compound & space group & system & theory & median lifetime of heat-carrying phonons [ps] \\
\hline
VSBr3 & P21/c & at 300 K & ML-r²SCAN+U & 6.7 \\